Properties predicted by machine learning for materials that may not exist.

tetragonal RbGdTe4 in P4/nbm by ML-r2SCAN+rVV10 -> 66 component of the elastic stiffness tensor in Voigt notation 40.3 GPa
triclinic Zn2Si3GeBi3 in P1 by ML-r²SCAN -> N(E_F) 0.245 per eV per atom